crystal; space group; functional; predicted bandgap energy [eV]
SnB13H11S2N3; P-1; ML-HSE06; 2.98
NiF2·2H2O; C2/m, monoclinic; ML-HSE06; 5.99